strontium cobalt oxide (SrCo4O8) [No. 12] was studied in ML-r2SCAN+U and HSE06, where its static dielectric constant equals 9.6.
Within ML-r2SCAN+rVV10 and HSE06, manganese thallium tin selenide (Mn2Tl2SnSe4) [No. 72] is found to have a static dielectric constant of 29.5.
Within ML-r²SCAN, Mg2GaAsN4 [I-4] is found to have a static dielectric constant of 8.8.
Within ML-HSEsol, radium beryllium phosphide (RaBe2P2) [No. 164] is found to have a static dielectric constant of 16.3.
cesium tetratitanate (Cs2Ti4O9) [No. 165] was studied in ML-r2SCANh, where its static dielectric constant equals 18.1.
Within ML-r²SCAN, AsO6Sc3 [No. 11] is found to have a static dielectric constant of 20.3.
H6S6Sn4Zn [No. 14] was studied in ML-r2SCAN and r2SCAN+rVV10, where its static dielectric constant equals 12.8.
Within ML-r2SCAN and r2SCAN+rVV10, CaIF [P4/nmm] is found to have a static dielectric constant of 8.2.
Au2CdS4Si [No. 121] was studied in ML-r²SCAN, where its static dielectric constant equals 11.5.
copper gallium sulfide (CuGaS2) [No. 122] was studied in ML-r²SCAN, where its static dielectric constant equals 9.7.
actinium iodide (AcI2) [No. 14] was studied in ML-r2SCAN+rVV10 and HSE06, where its static dielectric constant equals 10.1.
Within ML-r2SCAN+U and HSE06, BaFeO7P2 [No. 14] is found to have a static dielectric constant of 8.2.